Machine-learning estimates for materials that may not exist.

| Formula | Symmetry | Theory | Valence spin splitting [meV] |
|---|---|---|---|
| Cs2ThInBrCl8 | Fm-3m | ML-r²SCAN + spin-orbit coupling | 0.0 |